Calculated results with some random noise added

We ran approximate HSE06 on a nearest-neighbor Al_Si–Pt_Si pair in diamond cubic elemental silicon and found that its E_bind (Al_Si^- + Pt_Si^2+ → (Al_Si-Pt_Si)^+, energy cost of separating the pair) is 1.16 eV.
When a nearest-neighbor Ca_Hf–F_i pair in monoclinic hafnium(IV) oxide (space group P2_1/c, monoclinic) is calculated with approximate HSE06 (remark: Ca_Hf–F_i(-1) can rearrange into a lower defect; the host may rearrange around Ca_Hf–F_i(-1); Ca_Hf–F_i can rearrange into a lower defect; the host may rearrange around Ca_Hf(0); F_i(+1) can rearrange into a lower defect; F_i can rearrange into a lower defect), the E_bind (Fermi level at the host's own trapped hole's level, energy cost of separating the pair) is 0.58 eV.